Source of all values: a machine-learned model estimating the named method's output, not calculations or measurements. Some random noise has been added.

ML-predicted HSE06 predicts the neutral-state binding energy for In on the Ge sublattice directly beside one H atom in an interstitial position in GeO2 (P3121) to be 4.8 eV.
Entry for S occupying one Mo site in the first coordination shell of Bi occupying one Mo site in monolayer MoTe2: ML-predicted HSE06 pair binding strength (energy by which the neutral pair lies below its separate neutral constituents) = about 1.0 eV.
Note that the ML-predicted HSE06 defect-pair binding energy for a defect pair in bulk 2H-WSe2 with the Cu interstitial next to Hf on the W sublattice (remark: all defects neutral) is 1.7 eV.
If you need the pair binding energy (neutral charge states, negative if unbound) for the first-neighbour pair formed by the Hf_i defect and Sb occupying one N site in bulk hexagonal BN, ML-predicted HSE06 gives 1.0 eV.
ML-predicted HSE06 predicts the binding energy (neutral pair relative to its separate neutral parts, positive if bound) for a single Zn atom replacing Al paired with one Zr atom in an interstitial position at nearest-neighbour distance in θ-Al2O3 to be 7.3 eV.
For the 1NN complex of Zn occupying one Mo site with Zn at a site normally held by Mo in bulk 2H-MoS2, we find the ML-predicted HSE06 complex binding energy (sum of the two neutral formation energies minus that of the neutral pair) to be 0.5 eV.
ML-predicted HSE06 puts the neutral complex binding energy for monolayer MoS2 containing the S vacancy and an extra Hf atom on the monolayer as nearest neighbours at 2.91 eV.
